Approximate values from a learned model (not calculations)

[ML-HSE06] InZr3S6 (P-31m, trigonal): predicted VBM–CBM gap = 0.00 eV
[ML-HSE06] Ga4Ge3O12 (C2/m): predicted VBM–CBM gap = 4.16 eV
[ML-HSE06] KGaAs2S7 (C2, monoclinic): predicted VBM–CBM gap = 2.84 eV
[an ML model of an optimally tuned hybrid] Na2MgO2 (P-3m1, trigonal): predicted VBM–CBM gap = 5.69 eV